Approximate values: calculated results with some random noise added.

For a system consisting of interfacial Be occupying Ga or In lattice sites in the In0.25Ga0.75As/GaAs(001) heterostructure (0.78×10¹⁴ atoms/cm²), the approximate r2SCAN segregation energy from bulk GaAs is -0.14 eV.
With approximate HSE06, the solute segregation energy ΔE_seg referenced to a bulk-like site in Ge for H_i at the Si0.5Ge0.5/Ge(001) heterointerface (1.55×10¹⁴ atoms/cm²) (remark: the alloy is an ordered stand-in) is about -0.11 eV.
Next is O as an interstitial at the interface of Ge on Si0.25Ge0.75(001) (0.79×10¹⁴ per cm²) (remark: the alloy is an ordered stand-in), where approximate r2SCAN puts the segregation energy from bulk Si0.25Ge0.75 at 0.0 eV.
Based on approximate r2SCAN, the segregation energy from bulk In0.5Ga0.5P for arsenic substituted for phosphorus at the interface of In0.5Al0.5P grown on In0.5Ga0.5P(001) (0.78×10¹⁴ atoms/cm²) is estimated at -0.02 eV.
Approximate HSE06 | interfacial In occupying Al or Ga lattice sites in the Al0.25Ga0.75N/GaN(0001) heterostructure (2.85×10¹⁴ atoms/cm²) | segregation energy from bulk GaN | -0.1 eV
Evaluating the segregation energy from bulk GaSb for phosphorus substituted for antimony at the interface of InAs grown on GaSb(001) (0.66×10¹⁴ atoms/cm²) with approximate r2SCAN gives -0.08 eV.
The value we adopt for the approximate HSE06 solute segregation energy ΔE_seg referenced to a bulk-like site in Ge of Zn in place of Ge or Si at the interface of Si0.5Ge0.5 on Ge(001) (1.55×10¹⁴ per cm²) (remark: the alloy is an ordered stand-in) is -0.10 eV.
If approximate HSE06 is used for substitutional Be on the Si site at the GaP/Si(001) interface (1.69×10¹⁴ atoms/cm²), the resulting solute segregation energy ΔE_seg referenced to a bulk-like site in Si is about -1.25 eV.
Next is substitutional Tl on the Ge site at the GaAs/Ge(001) interface (1.55×10¹⁴ atoms/cm²), where approximate r2SCAN puts the solute segregation energy ΔE_seg referenced to a bulk-like site in Ge at about -0.65 eV.
Within the approximate r2SCAN approximation, the solute segregation energy ΔE_seg referenced to a bulk-like site in Si for interstitial Na at the Si/Si0.75Ge0.25(001) interface (0.83×10¹⁴ atoms/cm²) (remark: the alloy is an ordered stand-in) takes the value about -0.19 eV.
System: interfacial Sc occupying Al or Ga lattice sites in the Al0.25Ga0.75As/GaAs(001) heterostructure (1.56×10¹⁴ atoms/cm²); functional: approximate HSE06; segregation energy from bulk Al0.25Ga0.75As: 0.01 eV.
Entry for Sb in place of P at the interface of In0.5Al0.5P on In0.5Ga0.5P(001) (1.55×10¹⁴ per cm²): approximate HSE06 segregation energy from bulk In0.5Ga0.5P = -0.09 eV.
When carbon substituted for nitrogen at the interface of In0.25Ga0.75N grown on GaN(0001) (2.85×10¹⁴ atoms/cm²) is treated with approximate HSE06, the segregation energy from bulk In0.25Ga0.75N is -0.04 eV.
The approximate HSE06 prediction for the solute segregation energy ΔE_seg referenced to a bulk-like site in Si of Na_i at the GaP/Si(001) heterointerface (1.69×10¹⁴ atoms/cm²) is about -0.02 eV.
For reference, the approximate HSE06 segregation energy from bulk Si0.5Ge0.5 for F_i at the Si0.5Ge0.5/Si(111) heterointerface (1.95×10¹⁴ atoms/cm²) (remark: the alloy is an ordered stand-in) is 0.05 eV.
Approximate r2SCAN predicts the segregation energy from bulk Si0.75Ge0.25 for Tl in place of Ge or Si at the interface of Si0.75Ge0.25 on Si(110) (1.19×10¹⁴ per cm²) (remark: the alloy is an ordered stand-in) to be 0.0 eV.
Question: For antimony substituted for phosphorus at the interface of In0.5Al0.5P grown on In0.5Ga0.5P(001) (1.55×10¹⁴ atoms/cm²), what is the segregation energy from bulk In0.5Al0.5P in approximate r2SCAN? Answer: -0.17 eV.
Our approximate r2SCAN estimate of the segregation energy from bulk GaAs for Ge in place of Al or Ga at the interface of Al0.5Ga0.5As on GaAs(001) (1.56×10¹⁴ per cm²) is -0.03 eV.
